Properties predicted by machine learning for materials that may not exist:

Within ML-DFT (r2SCAN), Ga2BP3O12 (space group P63/m, hexagonal) is found to have a static dielectric constant of 6.44.

Within ML-DFT (r2SCAN), Ca2Si3O8 (space group C2/m, monoclinic) is found to have a static dielectric constant of 10.6.

Within ML-HSEsol, NaSbP2S6 (space group P21/c, monoclinic) is found to have a static dielectric constant of 16.1.

Ta2Tl4S11 (space group P-1, triclinic) was studied in ML-r2SCAN and r2SCAN+rVV10, where its static dielectric constant equals 20.0.

Within ML-DFT (r2SCAN), AgGeBO4 (space group I-4, tetragonal) is found to have a static dielectric constant of 7.3.

Within ML-r2SCAN and r2SCAN+rVV10, Pr3TaO4I6 (space group P63/m) is found to have a static dielectric constant of 11.4.

FeCa6N5 (space group Cmcm, orthorhombic) was studied in ML-r2SCAN and HSE06, where its static dielectric constant equals 14.8.

Within ML-DFT (r2SCAN), CsK2NbO4 (space group I-42m) is found to have a static dielectric constant of 7.0.

Within ML-r2SCAN, with HSE06's ε∞, CdTi2O5 (space group C2/c) is found to have a static dielectric constant of 35.7.

Within ML-r2SCAN and HSE06, Os2SrO6 (space group P63/mcm, hexagonal) is found to have a static dielectric constant of 13.1.

AlVSm3S7 (space group P63, hexagonal) was studied in ML-r2SCAN and HSE06, where its static dielectric constant equals 14.1.

Within ML-r2SCAN and HSE06, BaYO4B (space group P-62m, hexagonal) is found to have a static dielectric constant of 12.5.

Within ML-DFT (r2SCAN), lanthanum zirconate (La2Zr2O7) (space group Ima2, orthorhombic) is found to have a static dielectric constant of 31.6.

LiGa(SeO4)2 (space group C2/m) was studied in ML-DFT (r2SCAN), where its static dielectric constant equals 9.1.

Within ML-hybrid DFT (HSE06), Al4InTl4CsSi5O20 (space group P-4, tetragonal) is found to have a static dielectric constant of 10.8.

Within ML-DFT (r2SCAN), IrRbCs2O6 (space group Fm-3m, cubic) is found to have a static dielectric constant of 12.7.

Within ML-r2SCAN, with HSE06's ε∞, TiCaGd2O6 (space group P21/c, monoclinic) is found to have a static dielectric constant of 32.3.

Within ML-r2SCANh, BiAsO3 (space group I41md) is found to have a static dielectric constant of 13.5.

Within ML-DFT (r2SCAN), Mo6ThSe8 (space group R-3, rhombohedral) is found to have a static dielectric constant of 26.0.

ScMg2LiS4 (space group P2/m, monoclinic) was studied in ML-DFT (r2SCAN), where its static dielectric constant equals 19.4.

NbVO4 (space group P2/c) was studied in ML-r2SCAN+U and HSE06, where its static dielectric constant equals 26.5.

Zn2Sb2Te4Pb3 (space group C2, monoclinic) was studied in ML-r2SCAN+rVV10, where its static dielectric constant equals 59.0.

Within ML-DFT (r2SCAN), C9H6INO (space group P21/c) is found to have a static dielectric constant of 4.47.

Within ML-r2SCAN+U and HSE06, CoCdLi2F6 (space group R3, rhombohedral) is found to have a static dielectric constant of 7.2.

CdSr4O5 (space group I4/m, tetragonal) was studied in ML-DFT (r2SCAN), where its static dielectric constant equals 23.7.

Within ML-DFT (r2SCAN), LuK3Si3O9 (space group Pmn21, orthorhombic) is found to have a static dielectric constant of 7.5.

Ra2GdAg5S6 (space group P1) was studied in ML-DFT (r2SCAN), where its static dielectric constant equals 15.1.

BaLaCrZrO6 (space group Pc) was studied in ML-r2SCAN+U, with HSE06's ε∞, where its static dielectric constant equals 25.5.

Hf2Sr3O7 (space group I4/mmm, tetragonal) was studied in ML-DFT (r2SCAN), where its static dielectric constant equals 48.3.

VCoO4 (space group C2/c, monoclinic) was studied in ML-r2SCAN+U, with HSE06's ε∞, where its static dielectric constant equals 12.3.

aluminum antimonate (AlSbO4) (space group Pnc2, orthorhombic) was studied in ML-DFT (r2SCAN), where its static dielectric constant equals 10.5.

Within ML-DFT (r2SCAN), UH9C10NO10 (space group Cm, monoclinic) is found to have a static dielectric constant of 5.19.